None of the values below was calculated or measured; each is a machine-learned estimate of what the named method would yield. Some random noise has been added.

According to ML-predicted DFT (r2SCAN), the relaxed work of adhesion for the Ga (010)-on-MgF2 (110) (rutile structure) interface carrying chlorine at a dose of 8.4e14 cm^-2 (remark: not checked against measurements) equals 0.3 J m-2.
The ML-predicted r²SCAN+rVV10 prediction for the work of separation of the interface between Tl (0001) and TaSi2 (10-11) (C40 structure) containing manganese at a coverage of 1.29 ML (remark: this method has passed no lab check, and failed one on pairs that react) is 1.87 J m-2.
Note on beryllium at a site normally held by Si at the ScNi5 (relaxed from COD 1523295)/SiGe (110) interface (remark: an idealized interface): interface segregation energy (referenced to the dopant inside the semiconductor, negative if the best interface site attracts it) with ML-predicted DFT (r2SCAN) is -1.5 eV.
ML-predicted DFT (r2SCAN) | Mo-ended SrMoO3 (001) (cubic perovskite structure) coated with Sn (100), with 0.80 ML of nitrogen at the boundary (remark: not checked against measurements) | work of separation (relaxed separated slabs minus the joined interface, per unit area, with the impurity on its preferred side) | 0.2 J m-2
